Surrogate-model predictions

Formula & Theory & Remark & Work of separation [J/m²] \\
\hline
cubic PrMg(100) on tetragonal NbGa3(112) & ML-r²SCAN+rVV10 & - & 2.4 \\
cubic V3Sb(100) on tetragonal Fe2B(001) & ML-r²SCAN+rVV10 & - & 4.9 \\
P-6m2 TaN(10-10) on P63/mmc Ru2B3(10-12) & ML-r²SCAN+rVV10 & - & 2.3 \\
hexagonal ZrTe(10-10) on orthorhombic CrB(010) & ML-r²SCAN+rVV10 & - & 2 \\
cubic HfN(100) on rhombohedral Bi4Te3(01-15) & ML-r²SCAN+rVV10 & this method failed a lab check: work of separation & 1.4 \\
Ba(110) on B-ended TiB2(0001) (aluminium diboride structure) & ML-r²SCAN+rVV10 & this method has passed no lab check, and failed one on pairs that react & 3.2 \\
R-3m Sr2NBr(10-14) on P4/nmm PbClF(001) & ML-r²SCAN+rVV10 & - & 0.6 \\
interface between Ba(110) and Ti-terminated Ti3AlC2(0001) & ML-r²SCAN+rVV10 & this method has passed no lab check, and failed one on pairs that react & 1.7 \\